Machine-learning estimates for possibly hypothetical materials (not simulated directly)

crystal & symmetry & system & method & adsorption energy ΔE_S calculated with HSE06+D4 [eV] \\
\hline
Mn$_{6}$AgAu$_{2}$O$_{13}$ (manganese silver gold oxide) & P4/nmm, No. 129 & (001)-oriented surface & an ML model of the study of adsorption in HSE06+D4 (starting from r²SCAN's structures) & 0.20 \\